A fitted model's guesses for materials that may not exist (not first-principles results):

Calculations on MgNaScF6 [Cc, No. 9] with ML-r2SCAN yield a minimum lattice thermal conductivity of 1.25 W/(m K).

Calculations on Ba6PtU2Mg [R3, No. 146] with ML-r2SCAN (remark: probably metallic, and in good metals electrons carry most of the heat) yield a minimum lattice thermal conductivity of 0.212 W/(m K).

With ML-r2SCAN, we obtain for Rh5AuTe [P4/mmm, No. 123] (remark: probably metallic, and in good metals electrons carry most of the heat) a minimum lattice thermal conductivity of 0.824 W/(m K).

Calculations on NaInSeS4 [Imma, No. 74] with ML-r2SCAN yield a minimum lattice thermal conductivity of 0.602 W/(m K).

Calculations on Ca2MoTeO8 [P2, No. 3] with ML-r2SCAN yield a minimum lattice thermal conductivity of 1.17 W/(m K).

Calculations on Zn5Ir [Cmmm] with ML-r2SCAN (remark: probably metallic, and in good metals electrons carry most of the heat) yield a minimum lattice thermal conductivity of 0.823 W/(m K).

Calculations on Rh4AlPt4 [I4/mmm, No. 139] with ML-r2SCAN (remark: probably metallic, and in good metals electrons carry most of the heat) yield a minimum lattice thermal conductivity of 0.97 W/(m K).

With ML-r2SCAN, we obtain for CaMg6Zn3 [P6_3mc, No. 186] (remark: probably metallic, and in good metals electrons carry most of the heat) a minimum lattice thermal conductivity of 0.791 W/(m K).